Output of a DFT surrogate for known or invented materials (not first-principles results)

amorphous Y60As40 oxide; ML-r²SCAN (remark: a learned potential made the glass); estimated gap with tail states: 3.88 eV
non-crystalline SiAlON (23 at.% Si, 16.7 at.% Al, 38.6 at.% O and 21.7 at.% N); ML-HSE (remark: a learned potential made the glass); estimated gap with tail states: 4.48 eV
non-crystalline germanium scandium yttrium strontium oxide (Sc/(Ge+Sc+Y+Sr) = 0.3, Sr/(Ge+Sc+Y+Sr) = 0.04, Y/(Ge+Sc+Y+Sr) = 0.03); ML-r²SCAN (remark: a learned potential made the glass); estimated gap with tail states: 3.77 eV
amorphous Si35Se49S16; ML-r2SCAN+D3 (remark: a learned potential made the glass); estimated gap without tail states: 2.49 eV
amorphous Ge24Te67Se9; ML-HSE (remark: a learned potential made the glass); estimated gap without tail states: 1.33 eV
non-crystalline yttrium aluminum strontium oxide (Al/(Y+Al+Sr) = 0.4, Sr/(Y+Al+Sr) = 0.11); ML-HSE (remark: a learned potential made the glass); estimated gap with tail states: 5.00 eV
non-crystalline lanthanum silicon tantalum oxide (Si/(La+Si+Ta) = 0.29, Ta/(La+Si+Ta) = 0.18); ML-r²SCAN (remark: a learned potential made the glass); estimated gap with tail states: 4.27 eV
amorphous Al77Sc13Sr10 oxide; ML-HSE (remark: a learned potential made the glass); estimated gap with tail states: 5.23 eV
non-crystalline Si–Sb–Te (15 at.% Si, 27 at.% Sb and 58 at.% Te); ML-HSE (remark: a learned potential made the glass); estimated gap without tail states: 1.49 eV
amorphous Ta52S35Si13 oxide; ML-r²SCAN (remark: a learned potential made the glass); estimated gap with tail states: 3.53 eV
non-crystalline LaGeTaON (18.3 at.% La, 16.8 at.% Ge, 3.1 at.% Ta, 48.2 at.% O and 13.6 at.% N); ML-HSE (remark: a learned potential made the glass); estimated gap with tail states: 4.01 eV
non-crystalline SiYON (30.8 at.% Si, 4.2 at.% Y, 59.1 at.% O and 5.8 at.% N); ML-HSE (remark: a learned potential made the glass); estimated gap with tail states: 5.12 eV
non-crystalline silicon titanium oxide (Si0.66Ti0.34O2); ML-r²SCAN (remark: a learned potential made the glass); estimated gap with tail states: 3.44 eV
non-crystalline SiYSrON (24.8 at.% Si, 10.1 at.% Y, 5.7 at.% Sr, 37.4 at.% O and 22 at.% N); ML-r²SCAN (remark: a learned potential made the glass); estimated gap with tail states: 3.46 eV
non-crystalline AlSiON (22.3 at.% Al, 16.8 at.% Si, 48.7 at.% O and 12.2 at.% N); ML-HSE (remark: a learned potential made the glass); estimated gap with tail states: 4.54 eV
amorphous Ge13Ga12S75; ML-HSE (remark: a learned potential made the glass); estimated gap without tail states: 2.62 eV
amorphous Si70Ti30 oxynitride with 9% N; ML-r²SCAN (remark: a learned potential made the glass); estimated gap with tail states: 2.57 eV
non-crystalline SiTiLaON (21.3 at.% Si, 7.8 at.% Ti, 6.4 at.% La, 58.1 at.% O and 6.5 at.% N); ML-HSE (remark: a learned potential made the glass); estimated gap with tail states: 3.92 eV
non-crystalline germanium aluminum scandium magnesium oxide (Al/(Ge+Al+Sc+Mg) = 0.2, Sc/(Ge+Al+Sc+Mg) = 0.07, Mg/(Ge+Al+Sc+Mg) = 0.04); ML-r²SCAN (remark: a learned potential made the glass); estimated gap with tail states: 3.63 eV
non-crystalline Si–As–Sb–Te (10 at.% Si, 18 at.% As, 19 at.% Sb and 53 at.% Te); ML-r2SCAN+D3 (remark: a learned potential made the glass); estimated gap without tail states: 1.10 eV
amorphous Si47Ta42Sc11 oxynitride with 22% N; ML-HSE (remark: a learned potential made the glass); estimated gap with tail states: 3.74 eV
non-crystalline silicon potassium oxide (K/(Si+K) = 0.07); ML-HSE (remark: a learned potential made the glass); estimated gap with tail states: 5.90 eV
amorphous Ta53Te47 oxynitride with 40% N; ML-r²SCAN (remark: a learned potential made the glass); estimated gap with tail states: 2.04 eV
non-crystalline Si–Sb–Te–Se (14 at.% Si, 16 at.% Sb, 42 at.% Te and 28 at.% Se); ML-HSE (remark: a learned potential made the glass); estimated gap without tail states: 1.71 eV
non-crystalline yttrium silicon titanium oxide (Si/(Y+Si+Ti) = 0.35, Ti/(Y+Si+Ti) = 0.17); ML-HSE (remark: a learned potential made the glass); estimated gap with tail states: 4.71 eV
non-crystalline Ge–As–Sb–Te (7 at.% Ge, 73 at.% As, 9 at.% Sb and 11 at.% Te); ML-HSE (remark: a learned potential made the glass); estimated gap without tail states: 1.51 eV
non-crystalline AsSe (atomic ratio As:Se = 50:50); ML-HSE (remark: a learned potential made the glass); estimated gap without tail states: 2.07 eV
non-crystalline SiTaON (22.7 at.% Si, 10.7 at.% Ta, 56 at.% O and 10.7 at.% N); ML-HSE (remark: a learned potential made the glass); estimated gap with tail states: 3.71 eV
non-crystalline silicon yttrium aluminum oxide (Y/(Si+Y+Al) = 0.29, Al/(Si+Y+Al) = 0.17); ML-HSE (remark: a learned potential made the glass); estimated gap with tail states: 5.77 eV
non-crystalline tantalum silicon oxide (Si/(Ta+Si) = 0.21); ML-r²SCAN (remark: a learned potential made the glass); estimated gap with tail states: 3.73 eV
non-crystalline Ga–Si–S (19 at.% Ga, 26 at.% Si and 55 at.% S); ML-r2SCAN+D3 (remark: a learned potential made the glass); estimated gap without tail states: 2.23 eV
non-crystalline gallium strontium titanium oxide (Sr/(Ga+Sr+Ti) = 0.19, Ti/(Ga+Sr+Ti) = 0.06); ML-r²SCAN (remark: a learned potential made the glass); estimated gap with tail states: 3.35 eV